Predictions of a model fitted to DFT for real and hypothetical materials (not calculations)

Q: What does ML-r²SCAN+rVV10 give for CuZn(110) in contact with Pt₂Si(112) (ThH2 structure) (remark: this method failed a lab check)?
A: The work of separation W_sep is 2.97 J/m².

Task: estimate the ML-r²SCAN+rVV10 result for Na(110) in contact with Mo₂C(110) (ζ-Fe2N structure) (remark: this method failed a lab check).
Answer: work of separation W_sep 1.49 J/m²

Task: estimate the ML-r²SCAN+rVV10 result for Al(111) in contact with IrO₂(101) (rutile structure) (remark: this method failed a lab check).
Answer: work of separation W_sep 3.87 J/m²

Q: What does ML-r²SCAN+rVV10 give for NiAl(110) on In2O3(01−12) (corundum structure) (remark: this method failed a lab check)?
A: The work of separation W_sep is 1.99 J/m².